Estimates for ideal, clean interfaces

When Cmc21 Al4CO4(010) on I41/amd LuPO4(110) is calculated with surrogate r2SCAN+rVV10, the work of separation is 1.3 J/m².

When the yttrium monoselenide (100) (Fm-3m)/ruthenium dioxide (100) (P42/mnm) interface is calculated with surrogate r2SCAN+rVV10, the work of separation is 3.2 J/m².

We ran surrogate r2SCAN+rVV10 on the niobium(110) (Im-3m)/lithium selenide (111) (Fm-3m) interface (remark: this method failed a lab check: work of separation) and found that its work of separation is 0.7 J/m².

We ran surrogate r2SCAN+rVV10 on the InGaSb2(112) (P-4m2) [zincblende (110)]/SnF3(100) (Fm-3m) interface and found that its work of separation is 0.4 J/m².